Estimates from a network trained on simulations (not simulated directly):

crystal & space group & case & method & result \\
\hline
CuGa2Si2N5 & Cc & at 300 K & ML-r2SCAN & lattice thermal conductivity κl in the absence of isotopic disorder 31.9 W/m-K \\
Y₂MgS₄ (yttrium magnesium sulfide) & Pnma, #62 & - & ML-r2SCAN & electronic contribution to the dielectric constant 4.92 \\